Cu₄NiS₄ in I4̄2m, no. 121 was studied in ML-r2SCAN, where its ΔH_f equals -0.29 eV per atom.

CuTi₂O₅ in Cmcm, no. 63 was studied in ML-HSE06, where its estimated band-gap energy equals 3.15 eV.

Within ML-r2SCAN+rVV10 with HSE06 band edges, ML BiOI contacted by Ag (100) (remark: this method failed a lab check) is found to have a φ_Bn of -0.57 eV.

Ba7SrCa2O10 in I-4m2 was studied in ML-HSE06, where its high-frequency relative permittivity equals 3.61.

amorphous Co70Y16Hf14 was studied in ML-r2SCAN (remark: a learned potential made the glass), where its dens. equals 8.80 g/cc.

Within ML-HSE06, Cd3Zn2TeSe4 in Imm2 is found to have a ΔH_f of -0.73 eV per atom.

A Te_As center in Si₅As₆O₂₅ in R3, no. 146 was studied in ML-HSE06 (remark: further charges may be stable), where its (1+/0) donor level above the valence band equals 3.70 eV.

Within ML-r2SCAN+rVV10, amorphous arsenic-antimony-selenium (28 at.% As, 17 at.% Sb and 55 at.% Se) (remark: a learned potential made the glass) is found to have a Young's modulus (Y) of 16.9 GPa.